Machine-learning estimates for materials that may not exist

In0.5Al0.5As0.375P0.625/Al0.3125In0.6875P on a (001) AlAs0.9375Sb0.0625 substrate by ML-HSE06 + SOC (remark: this method failed a lab check) -> electron barrier from the first layer into the second 0.01 eV
two-layer MnI2 by ML-r2SCAN+rVV10 (remark: this method failed a lab check) -> work of separation 0.198 J/m²
InAgNi2 in Fm-3m, (In_Ag + Ag_In) defect complex, charge: 0 by ML-r²SCAN -> energy to exchange two nearby atoms 0.13 eV
HfRh3Al2 in P4/mmm by ML-r²SCAN -> plasma frequency 4.78 eV
Ca2La6CuSi in Cm by ML-r²SCAN -> plasma frequency 1.46 eV
MgLa3Ca12(11-20) surface in R3m by ML-r²SCAN -> work function 2.82 eV
Cu6Al4As15(0001) surface in R-3m by ML-r²SCAN -> adsorption energy of OOH by r2SCAN 3.54 eV
amorphous SiO2/HfO2 with a mixed-oxide dipole layer (75% La, 25% Sc) by ML-r²SCAN (remark: a learned potential made the glass; this method failed a lab check; the HfO2 is largely crystalline) -> threshold shift -0.540 V
ML HfSe2/NiSi2 (111) interface by ML-r2SCAN+rVV10 with HSE06 band edges (remark: this method failed a lab check) -> electron barrier 0.28 eV
film of GaP (100) on Ba2CaWO6 (001) by ML-r2SCAN+rVV10 with HSE06 band edges -> valence offset (film less substrate) 2.68 eV
Ca2V2O7 (101)/RbHoS2 (0001) junction by ML-r2SCAN+rVV10 (remark: this method failed a lab check) -> work of separation 0.49 J/m²
ZnAu2Ca3 in P4/mmm by ML-r²SCAN -> shear modulus 23.1 GPa
Tl(0001) on YF3(010) (β-YF3 structure) by ML-r2SCAN+rVV10 (remark: this method failed a lab check) -> work of separation 0.28 J/m²
barium monogermanide in I41/amd by ML-r2SCAN+rVV10 -> shear modulus 20.6 GPa
Ca4La2Ga3Sb8 in C2/m by ML-HSE06 -> predicted band gap 0.00 eV
SnPd3Ti(001) surface in Cmcm by ML-r²SCAN -> work function 4.48 eV
Fe2Zn5Ba3O11 in F-43m by ML-HSE06 -> predicted band gap 3.78 eV
Au2CsSb2(012) surface in P21/m by ML-r2SCAN+rVV10 -> surface energy 0.48 J/m2
TiAlN2 (110) [rock salt (100)]/Gd2BiO2 (101) junction by ML-r2SCAN+rVV10 (remark: this method failed a lab check) -> work of separation 1.29 J/m²
Li2BiInS4 in P2/c by ML-r²SCAN -> static dielectric constant 68
Bi (0001)/Gd2PbO2 (101) [I4/mmm] junction, lattice match 3 by ML-r2SCAN+rVV10 (remark: this method failed a lab check) -> work of separation 0.64 J/m²
La3O7N(111) surface in Cmmm by ML-r²SCAN -> surface energy 0.52 J/m2
Fe5CrZr4 in P4/mmm by ML-r²SCAN -> bulk modulus 109 GPa
AgGeSbS5 in R-3m by ML-r2SCAN+rVV10 -> bulk modulus 49.4 GPa